{"compound": "LiZn2ScO4", "space_group": "I-4", "method": "ML-r2SCAN", "ε∞ (r2SCAN)": 3.64}
{"compound": "Zr3Mo on an amorphous HfO2 substrate, interfacial oxygen 4.5 nm⁻²", "method": "ML-r2SCAN", "remark": "a learned potential made the glass; this method failed a lab check", "effective workfunction Φ_eff [eV]": 3.56}
{"compound": "Sr2In2O5", "space_group": "Ima2", "system": "fluorine at the oxygen position", "method": "ML-r²SCAN with HSE06 band edges", "remark": "further charges may be stable", "charge-state transition level (0/+) referenced to the VBM [eV]": 2.27}
{"compound": "MgZn3Te4", "space_group": "I-42m", "system": "Tm on Zn's site", "method": "an ML model of the study of a defect (r²SCAN, against HSE06's band edges, with one trapped carrier's self-interaction removed)", "remark": "further charges may be stable", "defect formation energy (DFE) with EF at the center of the band gap, under defect-favoring growth conditions [eV]": 1.28}
{"compound": "C19H12F5NV2S", "space_group": "P-1", "method": "ML-r²SCAN+rVV10", "predicted band-gap energy [eV]": 1.34}
{"compound": "MgTi4(AsO4)6", "space_group": "R-3", "method": "ML-HSE06", "predicted band-gap energy [eV]": 4.85}
{"compound": "Pt2Au4Sn3", "space_group": "P-6m2", "method": "ML-r2SCAN", "Drude plasma frequency [eV]": 5.47}
{"compound": "PbHf2O6", "space_group": "C2/m", "system": "Pb_Hf + Hf_Pb antisite pair, charge: 0", "method": "ML-r2SCAN", "formation energy of a close antisite pair [eV]": 0.96}
{"compound": "Yb3Mn2O8", "space_group": "R-3m", "system": "Yb_Mn + Mn_Yb antisite pair, charge: 0", "method": "ML-r²SCAN+U", "formation energy of a close antisite pair [eV]": 2.16}
{"compound": "a-Fe63Ti21B16", "method": "ML-r2SCAN", "remark": "a learned potential made the glass", "E_form [eV per atom]": -0.04}
{"compound": "amorphous Mg0.6Hf0.4O1.4 on GaN", "method": "ML-r²SCAN with hybrid band edges", "remark": "a learned potential made the glass; this method failed a lab check", "electron tunneling barrier [eV]": 1.58}
{"compound": "Hg0.6875Cd0.3125S0.0625Se0.9375/CdTe0.5Se0.5 heterojunction, (001) orientation, at the in-plane lattice constant of CdSe0.6875Te0.3125", "method": "ML-HSE06 with spin–orbit coupling", "remark": "this method failed a lab check", "conduction band offset (CdSe0.5Te0.5 relative to Hg0.6875Cd0.3125S0.0625Se0.9375) [eV]": 1.01}
{"compound": "Tl4As3P", "space_group": "P-43m", "system": "(100) surface", "method": "an ML model of the study of adsorption in HSE06 (starting from r²SCAN+rVV10's structures)", "hybrid-DFT (HSE06) adsorption energy for *O [eV]": 1.06}
{"compound": "HfSeO3", "space_group": "Pnma", "system": "chlorine at the oxygen position", "method": "ML-r²SCAN with HSE06 band edges", "remark": "further charges may be stable", "charge-state transition level (0/+) referenced to the VBM [eV]": 2.18}
{"compound": "Y4S3", "space_group": "I-42d", "method": "ML-r2SCAN", "enthalpy of formation [eV per atom]": -1.86}
{"compound": "Sb(01-12)/1L h-BN junction", "method": "ML-r²SCAN+rVV10 with HSE06 band edges", "remark": "this method failed a lab check", "φBn [eV]": 3.00}
{"compound": "SrVO2(SeO3)F", "space_group": "Pbca", "system": "carbon at the oxygen position, under the most favorable growth conditions for the defect", "method": "ML-r²SCAN with HSE06 band edges", "remark": "further charges may be stable", "formation energy (EF = Eg/2) [eV]": 5.43}
{"compound": "body-centered cubic Nb(110)/tetragonal Si3Ge(210) [diamond structure (310)] Schottky contact", "method": "ML-r²SCAN+rVV10 with HSE06 band edges", "remark": "this method failed a lab check", "φBn [eV]": 0.39}
{"compound": "GaAs(001)/InP3 interface", "method": "ML-r²SCAN with HSE06 band edges", "remark": "this method failed a lab check", "φBn [eV]": 0.66}
{"compound": "diamond(110)/LaB6 interface", "method": "ML-r2SCAN", "specific interface energy γi [J/m²]": 4.26}
{"compound": "BaZnGa2Sn", "space_group": "Imm2", "method": "ML-r2SCAN", "modulus of rigidity [GPa]": 30.4}
{"compound": "β-Ga0.75Al1.25O3/β-Al0.5In0.25Ga1.25O3 heterojunction, (010) orientation, at the in-plane lattice constant of β-Al0.5In0.25Ga1.25O3", "method": "an ML model of a dielectric-dependent hybrid with spin–orbit coupling", "remark": "this method failed a lab check", "valence band offset (β-Al1.25Ga0.75O3 relative to β-Al0.5In0.25Ga1.25O3) [eV]": -0.16}
{"compound": "CuIn8", "space_group": "I4/mmm", "system": "(114) surface", "method": "ML-BEEF-vdW, on RPBE's structures", "E_ads(O) from BEEF-vdW [eV]": 0.49}
{"compound": "AgCo(SbO4)F", "space_group": "P-1", "method": "ML-r²SCAN+U", "hole mass [m0]": 5.3}
{"compound": "Lu9V6C14", "space_group": "C2/m", "method": "ML-r2SCAN", "remark": "without LO-TO splitting", "highest Γ-point phonon frequency [cm⁻¹]": 980}
{"compound": "PbSi3 on amorphous ZrO2", "method": "ML-r2SCAN", "remark": "a learned potential made the glass; this method failed a lab check", "effective workfunction Φ_eff [eV]": 4.08}
{"compound": "YTiOF5", "space_group": "I4mm", "method": "ML-HSE06", "predicted band-gap energy [eV]": 5.87}
{"compound": "Sc3Mn2CrNiO10", "space_group": "P21", "method": "ML-r²SCAN+U", "predicted band-gap energy [eV]": 1.18}
{"compound": "Cmcm Hf3AlN(021) on Fm-3m BaSe(100), fit 2", "method": "ML-r²SCAN+rVV10 with HSE06 band edges", "remark": "this method failed a lab check", "φBn [eV]": 0.15}
{"compound": "monolayer GeS on Ta2Se", "method": "ML-r²SCAN+rVV10 with HSE06 band edges", "remark": "this method failed a lab check", "φBn [eV]": 0.81}
{"compound": "non-crystalline Se64Sb21Te15", "method": "ML-HSE06", "remark": "a learned potential made the glass", "predicted E_gap (excl. tail states) [eV]": 1.35}
{"compound": "Ba2Pt6AlGe", "space_group": "C2/m", "method": "ML-r2SCAN", "enthalpy of formation [eV per atom]": -0.81}